These calculated values have been blurred a little, so none is exact

At the approximate HSE06 level, K migration by the interstitial mechanism in SiO2 (P3221) (α-quartz, charge +1) shows a kinetic barrier to long-range diffusion (along [0 0 1]) of 0.12 eV.

According to approximate HSE06, the nearest-neighbour configuration of one O atom in place of a host N atom and the B monovacancy in BN (F-43m) (remark: v_B(-3) may not be converged) has a complex binding energy, O_N(+1) + v_B(-3) → O_N–v_B(-2) of 4.19 eV.